Neither calculated nor measured, every value below is a machine-learned model's estimate of what the named method would find. Some random noise has been added.

When Zn on the Si sublattice at the boundary between Si(110) and a film of V<sub>3</sub>Si (A15) (remark: an idealized interface) is treated with estimated r2SCAN, the segregation energy per atom (most stable interface position minus a position inside the semiconductor) is -1.61 eV.
Based on estimated r2SCAN, the bulk-to-interface transfer energy (dopant energy at the best interface site minus that in the semiconductor) for the Rh/Si(111) heterointerface hosting a single Nb interstitial (remark: an idealized interface) is estimated at about -2.74 eV.
With exchange and correlation described by estimated r2SCAN, the interfacial segregation energy for Fe (bcc) on Ge(110) with a single W interstitial at the interface (remark: an idealized interface) is -3.13 eV.
The estimated r2SCAN value of the segregation energy (negative when the best interface site is more stable than a site inside the semiconductor) for an extra Au atom between lattice sites at the buried interface of Hf<sub>3</sub>Si<sub>2</sub> (U3Si2 type)-covered Si(100) (remark: an idealized interface) is about -2.0 eV.
Going by estimated r2SCAN, the dopant segregation energy for Zr at an interstitial site at the interface between Cr<sub>3</sub>Si and Si(100) (remark: an idealized interface) should be -2.63 eV.
This section concerns a substitutional Be atom at the junction of ErGa<sub>2</sub> and SiGe(100) (remark: an idealized interface), whose energy of segregation (dopant at the optimal interface site minus dopant in the semiconductor) in estimated r2SCAN is -1.78 eV.
Note that the estimated r2SCAN segregation energy (negative when the best interface site is more stable than a site inside the semiconductor) for substitutional Sn on the Si site in the interfacial region of V<sub>3</sub>Ge/Si(110) (remark: an idealized interface) is -0.4 eV.
When the Al_i defect sitting between the YSe film and the Si(100) surface (remark: an idealized interface) is treated with estimated r2SCAN, the energy of segregation (dopant at the optimal interface site minus dopant in the semiconductor) is -1.98 eV.
In the estimated r2SCAN description of a single N atom replacing Ge at the interface that Ge(100) forms with RhSi (remark: an idealized interface), the segregation energy (energy change on moving the dopant from inside the semiconductor to its most stable interface site) is -1.84 eV.
Estimated r2SCAN puts the segregation energy (minimum dopant energy over interface sites minus its energy within the semiconductor) for one Li atom in an interstitial position at the interface of a-HfO<sub>1.22</sub>N<sub>0.52</sub> on SiGe(100) (remark: an idealized interface; a learned potential made the glass) at -1.7 eV.
If you need the interface segregation energy (lowest-energy interface site minus semiconductor bulk site) for one Au atom in an interstitial position placed at the NbB<sub>2</sub> (AlB2 type)-on-Si(110) interface (remark: an idealized interface), estimated r2SCAN gives -2.56 eV.
The estimated r2SCAN result for the segregation energy per dopant atom of F at an interstitial site sitting between the a-Al<sub>0.6</sub>Ti<sub>0.4</sub>O<sub>1.7</sub> film and the Si(100) surface (remark: an idealized interface; a learned potential made the glass) is -2.7 eV.
Here the minimum segregation energy (interface minus semiconductor interior, at the most favourable site) for the Sn-on-Si substitution at the a-Al<sub>0.7</sub>Ca<sub>0.3</sub>O<sub>1.35</sub>/SiGe<sub>3</sub>(001) interface (remark: an idealized interface; a learned potential made the glass) is given by estimated r2SCAN as -0.9 eV.
